ML-r²SCAN predicts that Y3Mg2CrSe8 (R-3m) has an effective hole mass of 1.1 m_e.

ML-r²SCAN+rVV10 gives Au2MoO4(CO2) (I-42m) an effective hole mass of 1.9 m_e.

ML-r²SCAN+rVV10 predicts that NaCr3S5 (C2/m) has an effective hole mass of 2.7 m_e.

ML-r²SCAN gives NaLaMo2O8 (sodium lanthanum molybdenum oxide) (I-4) an effective hole mass of 4 m_e.

ML-r²SCAN predicts that K2PdF5 (potassium palladium fluoride) (P4/mmm) has an effective hole mass of 0.5 m_e.

ML-r²SCAN predicts that strontium molybdate (SrMoO4) (I41/amd) has an effective hole mass of 5 m_e.

ML-r²SCAN+U+rVV10 predicts that Ba10Nd2Ga5Bi3O25 (Pbcm) has an effective hole mass of 4 m_e.

ML-r²SCAN+rVV10 predicts that Bi3S5 (bismuth sulfide) (P-1) has an effective hole mass of 1.2 m_e.